Crystal & Space group & Method & Result \\
\hline
monoclinic CrCs2I3O12 & Pm & ML-r2SCAN+U & predicted band gap 2.3 eV \\
ScIn3S6 & C2/c & ML-r2SCAN and r2SCAN+rVV10 & static permittivity 20 \\